According to ML-r²SCAN+rVV10, the Rh(001)/SrF$_2$(110) (fluorite type) interface (remark: this method failed a lab check) has a work of separation W$_{sep}$ of 0.64 J/m2.
According to ML-r²SCAN+rVV10, the CuAu(101)/VB(111) (CrB type) interface (remark: this method failed a lab check) has a work of separation W$_{sep}$ of 3.16 J/m2.
According to ML-r²SCAN+rVV10, the Mg(0001)/CaTiO$_3$(100) (orthorhombic perovskite type) interface (remark: this method failed a lab check) has a work of separation W$_{sep}$ of 1.10 J/m2.
According to ML-r²SCAN+rVV10, the Nb(110)/N-terminated TaN(11$\bar{2}$1) (ε-TaN structure) interface (remark: this method failed a lab check) has a work of separation W$_{sep}$ of 4.04 J/m2.
According to ML-r²SCAN+rVV10, the Fe(110)/Mo-terminated MoC(0001) (tungsten carbide type) interface (remark: this method failed a lab check) has a work of separation W$_{sep}$ of 4.98 J/m2.
According to ML-r²SCAN+rVV10, the Cu(001)/CaWO$_4$(112) (scheelite type) interface (remark: this method failed a lab check) has a work of separation W$_{sep}$ of 0.73 J/m2.
According to ML-r²SCAN+rVV10, the Ir(001)/MoC(10$\bar{1}$0) (tungsten carbide type) interface (remark: this method failed a lab check) has a work of separation W$_{sep}$ of 5.70 J/m2.
At the ML-r²SCAN+rVV10 level, the Fe(110)/VC(110) (rock salt type) interface (remark: this method failed a lab check) shows a work of separation W$_{sep}$ of 5.05 J/m2.
At the ML-r²SCAN+rVV10 level, the Be(0001)/W$_5$Si$_3$(101) (W5Si3 type) interface (remark: this method failed a lab check) shows a work of separation W$_{sep}$ of 3.47 J/m2.
At the ML-r²SCAN+rVV10 level, Pt(001) on Ta-ended TaN(10−12) (tungsten carbide structure) (remark: this method failed a lab check) shows a work of separation W$_{sep}$ of 5.50 J/m2.
At the ML-r²SCAN+rVV10 level, Zn(0001) on MoO2(010) (tugarinovite structure) (remark: this method failed a lab check) shows a work of separation W$_{sep}$ of 0.62 J/m2.
According to ML-r²SCAN+rVV10, the Ce(001)/YOF(0001) (rhombohedral oxyfluoride type) interface (remark: this method failed a lab check) has a work of separation W$_{sep}$ of 0.61 J/m2.